About these data: all values are estimated by a machine-learned model of the named method and are neither calculated nor measured. Some random noise has been added.

The short answer is that the ML-estimated HSE06 binding energy (energy cost of separating the pair) for neutral defects for Al on Ca's site next to Ga on Ca's site in CaF2 (Fm-3m) is 1.00 eV.
The ML-estimated HSE06 prediction for the binding energy Eb (neutral pair from neutral constituents, > 0 is attractive) of Al on Si's site next to interstitial Na in diamond cubic Si (Fd-3m) is about 1.8 eV.
ML-estimated r²SCAN predicts the solute segregation energy (energy with the dopant at its preferred interface site less that with it in the semiconductor) for Te occupying one Ge site at the plane of contact between Hf5Ge3 and Ge(111) (remark: an idealized interface) to be about -2.3 eV.
Turning to Pd2Si(11-21) coated with Ag(111), with C at a coverage of 0.87 ML at the boundary (remark: this method has passed no lab check, and failed one on pairs that react), the ML-estimated r²SCAN+rVV10 relaxed separation work (lower of the values for leaving the impurity on the film or on the substrate) amounts to 1.16 J m⁻².
Property: complex binding energy for neutral pair from neutral constituents (isolated defects minus complex); system: the complex formed by a Ni-on-Si substitution and an As-on-Si substitution in zincblende Si$_{0.5}$Ge$_{0.5}$ (F$\bar{4}$3m, cubic, ordered alloy structure); ML-estimated HSE06 value: 1.3 eV.
Method: ML-estimated r²SCAN; property: relaxed separation energy per unit area; structure: the Pt(111)/Ga-terminated Ti2GaC(0001) junction incorporating a sheet density of 1.1e15 O atoms per cm² (remark: not checked against measurements); value: about 2.17 J m⁻².
According to ML-estimated HSE06, the binding energy (positive if they attract) (between neutral defects) for substitutional Mg next to interstitial Ru (Mg_Ge–Ruᵢ) in diamond-cubic Ge (Fd-3m) equals 2.1 eV.
For reference, the ML-estimated r²SCAN interface segregation energy (referenced to the dopant inside the semiconductor, negative if the best interface site attracts it) for Sb substituting for Si in the interfacial region of VGe2/SiGe(110) (remark: an idealized interface) is -1.3 eV.
Evaluating the relaxed separation work for an overlayer of Sn(100) on ZrSiO4(100) with O impurities at 5.1e14 cm⁻² at the buried interface (remark: this method failed a lab check: a work of adhesion's change between two substrates) with ML-estimated r²SCAN+rVV10 gives 1.33 J m⁻².
For a complex of an Y-on-Si substitution and a Fe-on-Ge substitution in zincblende Si0.5Ge0.5 (F-43m, ordered alloy phase), we find the ML-estimated HSE06 pair binding energy for neutral pair from neutral constituents (positive = bound) to be about 1.69 eV.
We report the ML-estimated HSE06 pair binding energy (positive = bound) for neutral defects for Mg on Ge's site next to Sr on Si's site in zinc-blende SiGe (F-43m, an ordered alloy) as about 2.5 eV.
With ML-estimated r²SCAN, the work of separation (relaxed, with the impurity staying on whichever surface gives the lower energy) for the RuAl(110)/baddeleyite-structured HfO2(111) stack with B at 6.2 atoms per nm² between the layers (remark: not checked against measurements) is about 1.5 J m⁻².
For the Eb (neutral defects, energy released on pairing) of the Au interstitial neighboring the vanadium interstitial in Ge, ML-estimated HSE06 yields about 1.1 eV.
If ML-estimated r²SCAN+rVV10 is used for a film of In(101) on ZrSi2(001) with 6.4 atoms/nm² of C at the interface (remark: this method has passed no lab check, and failed one on pairs that react), the resulting work of separation after relaxation is 0.9 J m⁻².
The entry for H in an interstitial position adjacent to a Cl substitutional on As in zincblende GaAs records the ML-estimated HSE06 Eb (neutral defects, positive if bound) as 1.6 eV.
For C on the Si sublattice at an interface site in the Er3Si5/Si(110) stack (remark: an idealized interface), the segregation energy (negative when the best interface site is more stable than a site inside the semiconductor) expected from ML-estimated r²SCAN is about -0.7 eV.
